Machine-learning estimates for possibly hypothetical materials.

ML-r2SCAN meta-GGA gives crystalline Zr3V on amorphous HfO2 with 7 O/nm² between them (remark: a learned potential made the glass) a unrelaxed work of separation of 3.19 J/m². ML-r2SCAN meta-GGA gives AlTc on a SiO<sub>2</sub> substrate (remark: a learned potential made the glass) a unrelaxed work of separation of 0.83 J/m². ML-r2SCAN meta-GGA gives V<sub>3</sub>Tl on a ZrO<sub>2</sub> substrate (remark: a learned potential made the glass) a unrelaxed work of separation of 1.48 J/m². ML-r2SCAN meta-GGA predicts that Mg3Au on amorphous SiO2 (remark: a learned potential made the glass) has a unrelaxed work of separation of 1.21 J/m². ML-r2SCAN meta-GGA predicts that ZrSi<sub>3</sub> on a HfO<sub>2</sub> substrate (remark: a learned potential made the glass) has a unrelaxed work of separation of 1.70 J/m². ML-r2SCAN meta-GGA predicts that Mo3Si on amorphous Al2O3 (remark: a learned potential made the glass) has a unrelaxed work of separation of 1.62 J/m². ML-r2SCAN meta-GGA predicts that V<sub>3</sub>Zn on an Al<sub>2</sub>O<sub>3</sub> substrate (remark: a learned potential made the glass) has a unrelaxed work of separation of 1.72 J/m². ML-r2SCAN meta-GGA gives BaV on amorphous Al2O3 (remark: a learned potential made the glass) a unrelaxed work of separation of 2.27 J/m². ML-r2SCAN meta-GGA gives NiSc on amorphous ZrO2 (remark: a learned potential made the glass) a unrelaxed work of separation of 3.89 J/m². ML-r2SCAN meta-GGA predicts that crystalline Cr<sub>3</sub>Hf on a ZrO<sub>2</sub> substrate, with 2 interfacial O atoms per nm² (remark: a learned potential made the glass) has a unrelaxed work of separation of 4.09 J/m². ML-r2SCAN meta-GGA predicts that Mg<sub>3</sub>Lu on a HfO<sub>2</sub> substrate (remark: a learned potential made the glass) has a unrelaxed work of separation of 2.37 J/m². ML-r2SCAN meta-GGA predicts that crystalline MoZr on a HfSiO<sub>4</sub> substrate, with 4.5 interfacial O atoms per nm² (remark: a learned potential made the glass) has a unrelaxed work of separation of 2.23 J/m².